{"formula": "ZnCa4O5", "sg": "I-4", "xc": "ML-DFT-r2SCAN", "high-frequency dielectric constant ε∞": 3.2}
{"formula": "Ga2TeS2", "sg": "I41md", "case": "Br_Te center", "xc": "ML-DD-RSH-CAM", "remark": "further charges may be stable", "(+/0) level relative to the valence band maximum [eV]": 2.2}
{"formula": "RaSbF", "sg": "P-6m2", "case": "(21-30) surface", "xc": "ML-DFT-r2SCAN", "workfunction [eV]": 2.7}
{"formula": "bilayer CrSe2O5(OH)", "xc": "ML-r2SCAN+rVV10", "remark": "this method failed a lab check", "work of separation W_sep [J/m²]": 0.41}
{"formula": "Nb2AlC on O-terminated diamond(111)", "xc": "ML-r2SCAN with HSE06 band edges", "remark": "this method failed a lab check", "electron injection barrier [eV]": 3.8}
{"formula": "GdSeO4", "sg": "Cmmm", "xc": "ML-r2SCAN+U", "predicted band-gap energy [eV]": 0.2}
{"formula": "Sn4Rh4Ba3", "sg": "Immm", "xc": "ML-DFT-r2SCAN", "predicted band-gap energy [eV]": 0.0}
{"formula": "TaPbRbS4", "sg": "P21/m", "case": "for T = 300 K", "xc": "ML-r2SCAN+rVV10", "lattice thermal conductivity without isotope scattering [W/m·K]": 0.5}
{"formula": "monolayer α-In2Se3 (octahedral In down) on NbS2", "xc": "ML-r2SCAN+rVV10", "work of adhesion W_adh for rigid separation [J/m²]": 0.3}
{"formula": "Ag4CdSr2Na8Br18", "sg": "P21", "xc": "ML-r2SCAN+rVV10", "hole effective mass mh* [m₀]": 2.6}
{"formula": "YbCd4O10B3", "sg": "Cm", "xc": "ML-DFT-r2SCAN", "CBM effective mass [m₀]": 43}
{"formula": "Cu4BaSb2", "sg": "Cmmm", "xc": "ML-DFT-r2SCAN", "formation energy [eV per atom]": -0.3}
{"formula": "ZrGeO4(100) slab", "sg": "I41/amd", "case": "from the bulk band edges", "xc": "ML-DFT-HSE06", "IP [eV]": 9.0}
{"formula": "non-crystalline Ta2O5-La2O3-HfO2 (molar ratio 52.4:41.7:5.8)", "xc": "ML-DFT-r2SCAN", "remark": "a learned potential made the glass", "zero-frequency dielectric constant": 21}
{"formula": "Pnma MoO3(100)/Pnma Mg2SiO4(101) heterojunction", "xc": "ML-r2SCAN+rVV10 with HSE06 band edges", "hole barrier from MoO3 into Mg2SiO4 [eV]": -1.8}
{"formula": "ZnCa2S3", "sg": "P-3m1", "xc": "ML-DFT-r2SCAN", "shear modulus [GPa]": 36}